Learned estimates of DFT results for real and hypothetical materials (not first-principles results):

ML-r2SCAN run on Mg4RhPt3 in Pmm2 finished: minimum unscreened plasma energy over polarizations = 4.27 eV
ML-r2SCAN run on C3Ni4Zn in No. 25 finished: minimum unscreened plasma energy over polarizations = 2.81 eV
ML-r2SCAN run on CoInV2 in No. 74 finished: minimum unscreened plasma energy over polarizations = 1.82 eV
ML-r2SCAN run on CrFeRh2 in No. 123 finished: minimum unscreened plasma energy over polarizations = 4.70 eV
ML-r2SCAN run on Co3Mo2Ni3Pd3Zn3 in No. 99 finished: minimum unscreened plasma energy over polarizations = 2.39 eV
ML-r2SCAN run on Ge2Hf in No. 87 finished: minimum unscreened plasma energy over polarizations = 3.94 eV
ML-r2SCAN run on CoHf2In4Ru in No. 11 finished: minimum unscreened plasma energy over polarizations = 2.14 eV
ML-r2SCAN run on BaGe2PdZn in No. 119 finished: minimum unscreened plasma energy over polarizations = 4.54 eV
ML-r2SCAN run on Au3Mg2Pd3Ta7 in No. 107 finished: minimum unscreened plasma energy over polarizations = 2.00 eV
ML-r2SCAN run on AuNi2Sc2 in No. 127 finished: minimum unscreened plasma energy over polarizations = 3.78 eV
ML-r2SCAN run on TiMo5Pd3Pt4 in P-42m finished: minimum unscreened plasma energy over polarizations = 2.74 eV
ML-r2SCAN run on GeSnZn4 in No. 63 finished: minimum unscreened plasma energy over polarizations = 5.24 eV